Estimated by a model fitted to DFT

Q: What does ML-estimated HSE06 give for the Ba_Ga-Ni_i pair in hexagonal GaN?
A: The charge-conserving binding energy for Ba_Ga(-1) + Ni_i(0) → Ba_Ga–Ni_i(-1) is 0.38 eV.

Task: estimate the ML-predicted HSE06 result for the Sc_Zn-Y_Ga pair in InGaZnO4 (space group P2/m) (an ordered alloy).
Answer: neutral binding energy 0.1 eV

Task: estimate the surrogate r2SCAN result for Cr in interstitial configuration in charge state +2 in CdTe (space group F-43m) (zinc-blende).
Answer: diffusion barrier 0.66 eV

Q: What does ML-predicted HSE06 give for a nearest-neighbor pair of interstitial K and an Au_Si substitution in diamond cubic Si (space group Fd-3m) (remark: shallow levels aren't counted)?
A: The ε(0/-1) measured down from the conduction band edge is 0.3 eV.

Q: What does ML-estimated HSE06 give for a single K interstitial with Ge occupying one In site as its nearest neighbour in bixbyite In2O3?
A: The E_B (neutral) is -0.14 eV.

Q: What does surrogate HSE06 give for the Cd_Zr-Zn_Zr pair in monoclinic ZrO2 (space group P21/c) (remark: shallow levels aren't counted)?
A: The distance of the -1/-2 level below the conduction band is 3.81 eV.

Q: What does surrogate HSE06 give for interstitial K adjacent to a vacancy on the Zn sublattice in wurtzite ZnO (space group P63mc)?
A: The binding energy (positive if they attract) (v_Zn(-1) + K_i(+1) → v_Zn–K_i(0)) is 1.83 eV.

Q: What does estimated HSE06 give for a nearest-neighbor pair of a F_i interstitial and F substituting for O in β-Ga2O3 (remark: shallow levels aren't counted)?
A: The E(+1/0) − E_VBM is 0.51 eV.